Properties predicted by machine learning.

W3Os/a-SiO2 by ML-r²SCAN (remark: a learned potential made the glass) -> unrelaxed work of separation 1.7 J/m2
Ni3Sc/a-HfO2, with 4.5 interfacial O atoms per nm² by ML-r²SCAN (remark: a learned potential made the glass) -> unrelaxed work of separation 3.9 J/m2
Ni3W on amorphous ZrO2 with 4.5 O/nm² between them by ML-r²SCAN (remark: a learned potential made the glass) -> unrelaxed work of separation 3.0 J/m2
Pt3V/a-Al2O3 by ML-r²SCAN (remark: a learned potential made the glass) -> unrelaxed work of separation 1.6 J/m2
crystalline TaTc/a-Al2O3 by ML-r²SCAN (remark: a learned potential made the glass) -> unrelaxed work of separation 2.8 J/m2
Ni3Ti on amorphous Al2O3 by ML-r²SCAN (remark: a learned potential made the glass) -> unrelaxed work of separation 2.1 J/m2
HfTi/a-HfO2 by ML-r²SCAN (remark: a learned potential made the glass) -> unrelaxed work of separation 4.1 J/m2
largely disordered BeRh on amorphous Al2O3 with 7 O/nm² between them by ML-r²SCAN (remark: a learned potential made the glass) -> unrelaxed work of separation 3.3 J/m2
crystalline TaWC2 on amorphous SiO2 by ML-r²SCAN (remark: a learned potential made the glass) -> unrelaxed work of separation 0.8 J/m2
crystalline NbZrC2/a-Al2O3, with 4.5 interfacial O atoms per nm² by ML-r²SCAN (remark: a learned potential made the glass) -> unrelaxed work of separation 2.6 J/m2
Cd3Rh/a-Al2O3 by ML-r²SCAN (remark: a learned potential made the glass) -> unrelaxed work of separation 0.6 J/m2
Hf3Al/a-ZrO2 by ML-r²SCAN (remark: a learned potential made the glass) -> unrelaxed work of separation 4.0 J/m2
Pt3Ru on amorphous Al2O3 by ML-r²SCAN (remark: a learned potential made the glass) -> unrelaxed work of separation 1.3 J/m2
CrPt/a-SiO2 by ML-r²SCAN (remark: a learned potential made the glass) -> unrelaxed work of separation 1.1 J/m2
SiTc/a-HfO2 by ML-r²SCAN (remark: a learned potential made the glass) -> unrelaxed work of separation 1.6 J/m2
crystalline ScTa/a-HfO2 by ML-r²SCAN (remark: a learned potential made the glass) -> unrelaxed work of separation 4.1 J/m2